Rough figures, taken from calculations and perturbed at random

At the approximate HSE06 level, Nb substituting for Zr paired with interstitial F in monoclinic ZrO2 (remark: Nb_Zr–F_i can rearrange into a lower defect) shows a transition level above valence band (-1/-2) of 4.09 eV.

According to approximate HSE06, one La atom in place of a host Hf atom in the first coordination shell of the Mg-on-Hf substitution in polar orthorhombic HfO2 [Pca21] (remark: the host may rearrange around La_Hf–Mg_Hf(+2); the host may rearrange around La_Hf–Mg_Hf(+1)) has a location of ε(+2/+1) above the valence band edge of 0.29 eV.

At the approximate HSE06 level, a complex of As at a N site and Be replacing a Ga atom in alpha-GaN (remark: As_N–Be_Ga(+4) can rearrange into a lower defect; As_N–Be_Ga(+4) has rearranged away from the named sites; As_N–Be_Ga(+4) may not be converged; As_N–Be_Ga can rearrange into a lower defect) shows a ε(+4/+2) referenced to the valence band edge of -0.25 eV.